Estimated by a model fitted to DFT

| Compound | Symmetry | System | Functional | Result |
|---|---|---|---|---|
| anatase TiO2 | I41/amd | Hf on Ti's site next to La on Ti's site | surrogate HSE06 | binding energy E_b (energy cost of separating the pair) for neutral defects -0.06 eV |
| fluorite calcium fluoride | - | (Ga_F–S_F) defect complex | estimated HSE06 | binding energy E_b (energy cost of separating the pair) for (Ga_F-S_F)⁻² from Ga_F⁻¹ + S_F⁻¹ 0.51 eV |
| 3C-silicon carbide | - | (As_C–N_C) defect complex | surrogate HSE06 | binding energy E_b (energy cost of separating the pair) for E_F at the CBM -0.41 eV |
| hexagonal lanthana | - | (Na_i–Na_i) defect complex | estimated HSE06 | binding energy E_b (energy cost of separating the pair) for (Na_i-Na_i)⁰ from Na_i⁰ + Na_i⁰ 0.32 eV |
| monoclinic HfO2 | P21/c | Ti on Hf's site next to interstitial Ni | ML-HSE06 | binding energy E_b (energy cost of separating the pair) for E_F at midgap 0.41 eV |
| h-boron nitride | P6_3/mmc | (Mo_B–Sc_B) defect complex | ML-estimated HSE06 | binding energy E_b (energy cost of separating the pair) for (Mo_B-Sc_B)⁺³ from Mo_B⁺³ + Sc_B⁰ 0.64 eV |
| 2H-MoS2 | P63/mmc | P on S's site next to Y on Mo's site | ML-HSE06 | binding energy E_b (energy cost of separating the pair) for (P_S-Y_Mo)⁻² from P_S⁻¹ + Y_Mo⁻¹ -0.48 eV |
| gallium nitride | - | (Zn_Ga–Cl_i) defect complex | ML-predicted HSE06 | binding energy E_b (energy cost of separating the pair) for (Zn_Ga-Cl_i)⁻¹ from Zn_Ga⁻¹ + Cl_i⁰ 0.55 eV |